Estimated by a model fitted to DFT

R-3m MgAl2Se4(0001) on Pn-3m SiC2N4(110)
functional: surrogate r2SCAN+rVV10
work of separation: 0.15 J/m²

CsAu(110) [Pm-3m]/B6P(10-11) [R-3m]
functional: surrogate r2SCAN+rVV10
work of separation: 1.21 J/m²

NaInSe2(10-14) [R-3m]/Ba2SnO4(001) [I4/mmm]
functional: surrogate r2SCAN+rVV10
work of separation: 0.75 J/m²

SrSn(001) [Cmcm]/Os(10-11) [P63/mmc]
functional: surrogate r2SCAN+rVV10
work of separation: 2.57 J/m²